Estimates, from a fitted model

Columns: ML-estimated electron work function [eV]; ML-estimated θ_D [K]; ML-estimated volume modulus [GPa]; ML-estimated melting temperature [kelvin]
BiIn₃TeSe₅ is 5.1 170 32 1055
Sr0.75Pd0.25 is 2.5 150 21 923
Si₂Ru is 5.0 600 200 1839
SbBrCl₈ is 6.0 130 8 279
BiAlIBr₇ is 5.4 110 10 472
CdY2O4 is 4.1 400 140 2206
Ge₀.₃Sn₀.₇ is 4.5 240 53 608
Na₈P₂S₉ is 4.5 280 27 971